# Output of a DFT surrogate for possibly hypothetical materials (not calculations)

Formula  Functional  Remark  Result
SiO<sub>2</sub>–SrO–MgO glass (41 mol% SiO<sub>2</sub>, 36 mol% SrO, 23 mol% MgO)  ML-r²SCAN  a learned potential made the glass  predicted gap with tail states 4.19 eV
Si<sub>27</sub>Se<sub>73</sub> glass (at.%)  ML-HSE06  a learned potential made the glass  predicted gap without tail states 2.83 eV
SiO<sub>2</sub>–Y<sub>2</sub>O<sub>3</sub>–MgO glass (59.8 mol% SiO<sub>2</sub>, 14.9 mol% Y<sub>2</sub>O<sub>3</sub>, 25.3 mol% MgO)  ML-r²SCAN  a learned potential made the glass  predicted gap with tail states 4.57 eV
amorphous As37Ge14S24Se25  ML-r2SCAN+D3  a learned potential made the glass  predicted gap without tail states 1.75 eV
Ge<sub>33</sub>As<sub>9</sub>Sb<sub>20</sub>Te<sub>38</sub> glass (at.%)  ML-HSE06  a learned potential made the glass  predicted gap without tail states 1.23 eV
Si<sub>0.5</sub>Ta<sub>0.44</sub>Ti<sub>0.06</sub>O<sub>1.11</sub>N<sub>0.74</sub> glass  ML-HSE06  a learned potential made the glass  predicted gap with tail states 3.13 eV
Ti<sub>0.63</sub>Si<sub>0.37</sub>O<sub>1.15</sub>N<sub>0.57</sub> glass  ML-HSE06  a learned potential made the glass  predicted gap with tail states 2.87 eV
GeO<sub>2</sub>–MgO–Al<sub>2</sub>O<sub>3</sub> glass (50.5 mol% GeO<sub>2</sub>, 41.9 mol% MgO, 7.5 mol% Al<sub>2</sub>O<sub>3</sub>)  ML-r²SCAN  a learned potential made the glass  predicted gap with tail states 3.57 eV
SiO<sub>2</sub>–Al<sub>2</sub>O<sub>3</sub>–La<sub>2</sub>O<sub>3</sub> glass (77.3 mol% SiO<sub>2</sub>, 15.3 mol% Al<sub>2</sub>O<sub>3</sub>, 7.4 mol% La<sub>2</sub>O<sub>3</sub>)  ML-HSE06  a learned potential made the glass  predicted gap with tail states 5.69 eV
Ge<sub>13</sub>Si<sub>21</sub>S<sub>66</sub> glass (at.%)  ML-r2SCAN+D3  a learned potential made the glass  predicted gap without tail states 2.65 eV
amorphous As22Sb7Te65Se6  ML-r2SCAN+D3  a learned potential made the glass  predicted gap without tail states 0.96 eV
amorphous Sb79Mg21 oxynitride with 9% N  ML-r²SCAN  a learned potential made the glass  predicted gap with tail states 2.33 eV
Al<sub>2</sub>O<sub>3</sub>–SiO<sub>2</sub>–La<sub>2</sub>O<sub>3</sub> glass (31.2 mol% Al<sub>2</sub>O<sub>3</sub>, 58.2 mol% SiO<sub>2</sub>, 10.6 mol% La<sub>2</sub>O<sub>3</sub>)  ML-r²SCAN  a learned potential made the glass  predicted gap with tail states 4.28 eV
amorphous Sb82Sc18 oxide  ML-r²SCAN  a learned potential made the glass  predicted gap with tail states 2.59 eV
amorphous Ge44Ga4Se52  ML-r2SCAN+D3  a learned potential made the glass  predicted gap without tail states 1.55 eV
Al<sub>2</sub>O<sub>3</sub>–MgO–SiO<sub>2</sub> glass (48.1 mol% Al<sub>2</sub>O<sub>3</sub>, 35.6 mol% MgO, 16.3 mol% SiO<sub>2</sub>)  ML-HSE06  a learned potential made the glass  predicted gap with tail states 5.08 eV
La0.5Sn0.47Sr0.03O1.522N0.132 glass  ML-HSE06  a learned potential made the glass  predicted gap with tail states 3.60 eV
amorphous Al57Si27Sr16 oxide  ML-r²SCAN  a learned potential made the glass  predicted gap with tail states 4.27 eV
amorphous Si54Y40Al6 oxide  ML-r²SCAN  a learned potential made the glass  predicted gap with tail states 4.68 eV
Ge<sub>0.73</sub>Y<sub>0.27</sub>O<sub>1.09</sub>N<sub>0.51</sub> glass  ML-r²SCAN  a learned potential made the glass  predicted gap with tail states 2.94 eV
Si<sub>17</sub>As<sub>26</sub>Se<sub>22</sub>S<sub>35</sub> glass (at.%)  ML-HSE06  a learned potential made the glass  predicted gap without tail states 2.74 eV
La<sub>0.56</sub>Si<sub>0.3</sub>Y<sub>0.14</sub>O<sub>1.26</sub>N<sub>0.26</sub> glass  ML-r²SCAN  a learned potential made the glass  predicted gap with tail states 3.29 eV
Ga<sub>4</sub>Sb<sub>7</sub>Se<sub>69</sub>S<sub>20</sub> glass (at.%)  ML-r2SCAN+D3  a learned potential made the glass  predicted gap without tail states 1.42 eV
La<sub>2</sub>O<sub>3</sub>–Y<sub>2</sub>O<sub>3</sub>–Ta<sub>2</sub>O<sub>5</sub>–SiO<sub>2</sub> glass (35.5 mol% La<sub>2</sub>O<sub>3</sub>, 34.5 mol% Y<sub>2</sub>O<sub>3</sub>, 11.8 mol% Ta<sub>2</sub>O<sub>5</sub>, 18.2 mol% SiO<sub>2</sub>)  ML-r²SCAN  a learned potential made the glass  predicted gap with tail states 4.10 eV
amorphous Ge64Sb13S12Te11  ML-r2SCAN+D3  a learned potential made the glass  predicted gap without tail states 1.13 eV
Ge<sub>19</sub>As<sub>26</sub>Se<sub>36</sub>S<sub>19</sub> glass (at.%)  ML-r2SCAN+D3  a learned potential made the glass  predicted gap without tail states 1.76 eV
Ga<sub>16</sub>Ge<sub>18</sub>Si<sub>19</sub>S<sub>47</sub> glass (at.%)  ML-HSE06  a learned potential made the glass  predicted gap without tail states 2.20 eV
Si<sub>0.95</sub>Sc<sub>0.05</sub>O<sub>1.64</sub>N<sub>0.22</sub> glass  ML-HSE06  a learned potential made the glass  predicted gap with tail states 4.94 eV
SiO<sub>2</sub>–SrO–Y<sub>2</sub>O<sub>3</sub> glass (75.3 mol% SiO<sub>2</sub>, 17.2 mol% SrO, 7.5 mol% Y<sub>2</sub>O<sub>3</sub>)  ML-r²SCAN  a learned potential made the glass  predicted gap with tail states 4.58 eV
amorphous Si35Te53Ge12  ML-r2SCAN+D3  a learned potential made the glass  predicted gap without tail states 1.28 eV
amorphous Sc40Sb29Ta21Al10 oxynitride with 20% N  ML-r²SCAN  a learned potential made the glass  predicted gap with tail states 2.75 eV
amorphous Si78Sr22 oxide  ML-r²SCAN  a learned potential made the glass  predicted gap with tail states 4.33 eV